Values estimated by a neural network for real and hypothetical materials (not simulated directly):

We ran ML-r²SCAN+rVV10 with HSE06 band edges on Imma Zn2SnO4(001) [spinel (100)] on R-3m BaGeF6(11-20) and found that its valence offset (film less substrate) is 4.0 eV.
When a-AsBSe (atomic ratio As:B:Se = 17:45:38) is calculated with ML-DFT (r2SCAN) (remark: a learned potential made the glass), the static dielectric constant is 10.